* Zr2O3Se [P4/nmm, tetragonal]: ML-r2SCAN+rVV10 electron DOS mass mde 0.96 m0
* LiAlS3O6Br4 [Pnma, orthorhombic]: ML-r2SCAN+rVV10 electron DOS mass mde 11.2 m0
* BeBrF [Ima2, orthorhombic]: ML-r2SCAN+rVV10 electron DOS mass mde 0.51 m0
* Hg4Nd2Cu2O9 [P-4n2, tetragonal]: ML-DFT (r2SCAN) electron DOS mass mde 1.38 m0